Q: What does ML-r²SCAN, quasi-harmonic to first order give for hexagonal Ca₅Si₇ (P-62m)?
A: The mean linear thermal expansion coefficient at 300 K from r2SCAN is 13.9 ppm/°C.

Q: What does ML-evGW0 give for tetragonal AgGaMg₂Te₄ (I-42m)?
A: The estimated band gap is 2.67 eV.

Task: estimate the ML-DFT (r2SCAN) result for triclinic HfMnO₂₄Sc₁₄ (P-1) (T = 300 K).
Answer: phonon thermal conductivity of the isotopically pure crystal 8.5 W/m·K

Task: estimate the ML-DFT (r2SCAN) result for tetragonal As₂MgNb₃Os₆Sc₄ (P4/mmm).
Answer: compression modulus 175 GPa

Q: What does ML-r²SCAN+U give for NiMn2O8 (P-3)?
A: The estimated band gap is 1.63 eV.

Task: estimate the ML-hybrid DFT (HSE06) result for Hf on Al's site in K3Al2As3 (P21/m) (remark: further charges may be stable).
Answer: (0/−1) thermodynamic transition level above the valence band edge 1.98 eV

Task: estimate the ML-r²SCAN+rVV10 with HSE06 band edges result for a film of TlInSe₂ (211) on PtP₂ (100).
Answer: valence band offset of the film with respect to the substrate 0.09 eV

Task: estimate the ML-r²SCAN with HSE06 band edges result for S on B's site in BaSc(BO3)F2 (P-62c) (in the growth that favours it most) (remark: further charges may be stable).
Answer: formation energy with the Fermi level at midgap 2.71 eV